# A fitted model's guesses for known or invented materials (not calculations)

| formula | symmetry | system | functional | remark | result |
|---|---|---|---|---|---|
| Ca2ZnO3 | Pnma, orthorhombic | Ho_Ca defect | ML-DD-RSH-CAM | further charges may be stable; 4f levels left out | (0/+) donor level above the valence band 5.94 eV |
| Zr6Hg3BO2 | C2/m | (10-3) surface | ML-r²SCAN | - | surface formation energy 1.42 J m⁻² |